# Properties predicted by machine learning for known or invented materials

LiZnInAsP [Pmm2], (100) surface, from the bulk band edges by ML-r2SCAN+rVV10 -> ionization potential (IP) 4.6 eV
rhombohedral C1 Ga1 S3 [R-3c], (10-14) face, from the bulk band edges by ML-r2SCAN+U -> ionization potential (IP) 6.1 eV
rhombohedral cadmium orthosilicate [R-3], (0001) face, from the bulk band edges by ML-HSE -> ionization potential (IP) 7.0 eV
orthorhombic Al2 Cu1 K1 S4 [Cmc2₁], (110) face, from the bulk band edges by ML-r²SCAN -> ionization potential (IP) 4.7 eV
MgHfWN4 [P4122], (001) surface, from the bulk band edges by ML-r²SCAN -> ionization potential (IP) 5.3 eV
monoclinic Na1 Ni1 O6 Sc1 W1 [P2₁], (001) face, from the bulk band edges by ML-HSE -> ionization potential (IP) 6.0 eV
Ac2MgHfS6 [P21/c], (111) surface, from the bulk band edges by ML-r2SCAN+rVV10 -> ionization potential (IP) 6.2 eV
hexagonal sodium fluoride [P6₃/mmc], (10-10) face, from the bulk band edges by ML-HSE -> ionization potential (IP) 8.0 eV